Values estimated by a neural network for known or invented materials

With ML-DFT (r2SCAN), we obtain for Mn2VSe4 [C2/m] an intrinsic resistivity at 300 K of 107 μΩ·cm.

Calculations on NdMoGa [Pnma] with ML-DFT (r2SCAN) yield an intrinsic resistivity at 300 K of 107 μΩ·cm.